Read every value below as a machine-learned estimate of what the stated method would give, not as a calculation or measurement. Some random noise has been added.

For wurtzite BeO in which an empty O lattice site has captured an extra Na atom between lattice sites, the ML-HSE06 pair binding strength (energy by which the neutral pair lies below its separate neutral constituents) is 3.72 eV.
Our ML-HSE06 estimate of the neutral-state binding energy for W on the Cu sublattice and Sr occupying one Cu site side by side in Cu2O (Pn-3m) is 0.4 eV.
In the case of Ti substituting for Ga in the first coordination shell of S substituting for O in InGaZnO4, the neutral-pair binding energy (positive when the pair is more stable than its separate neutral parts) from ML-HSE06 is -0.7 eV.
The neutral binding energy (referenced to the two isolated neutral defects, positive if pairing is favoured) for a single Sr vacancy in SrTiO3 after capturing an interstitial Cu atom, according to ML-HSE06, is about 4.55 eV.
In the case of the first-neighbour pair formed by an interstitial C atom and one Sc atom in place of a host Mg atom in MgO (remark: all defects neutral), the defect-pair binding energy from ML-HSE06 is 4.49 eV.
For a system consisting of Ta on the Si sublattice and substitutional F on the C site on neighbouring sites in 4H-SiC (remark: all defects neutral), the ML-HSE06 binding energy is 1.4 eV.
For reference, the ML-HSE06 neutral-state binding energy for a complex of an extra Zr atom between lattice sites and H occupying one O site at nearest-neighbour separation in cuprite Cu2O is 1.03 eV.
The ML-HSE06 number for the neutral-pair binding energy of a pair of adjacent defects in rhombohedral LaAlO3 comprising the Ge-on-La substitution and an interstitial Co atom is 2.71 eV.
Q: What is the ML-HSE06 neutral-pair binding energy (positive when the pair is more stable than its separate neutral parts) for an extra Fe atom between lattice sites and S at an interstitial site in adjacent positions in the AlN lattice? A: 3.5 eV.
Result for Br at a site normally held by O with substitutional vanadium on the La site as its nearest neighbour in LaAlO3 (R-3c) (remark: all defects neutral), ML-HSE06 level, pair binding energy: about 1.9 eV.
Within the ML-HSE06 approximation, the pair binding strength (energy by which the neutral pair lies below its separate neutral constituents) for a single Te atom replacing O with Nb occupying one Al site as its nearest neighbour in θ-Al2O3 takes the value 0.2 eV.
Based on ML-HSE06, the defect-pair binding energy for a complex of Cr at an interstitial site and Ag on the Al sublattice at nearest-neighbour separation in wurtzite AlN (remark: all defects neutral) is estimated at 5.71 eV.
Turning to the first-neighbour pair formed by the F vacancy and La on the Ca sublattice in fluorite CaF2, the ML-HSE06 defect binding energy (pair and separate parts all uncharged, positive means bound) amounts to -0.92 eV.
Within ML-HSE06, the pairing energy (isolated neutral defects minus neutral pair, positive if bound) for S at a site normally held by O in the first coordination shell of Cu substituting for Zn in ZnO (P63mc) comes to 0.43 eV.
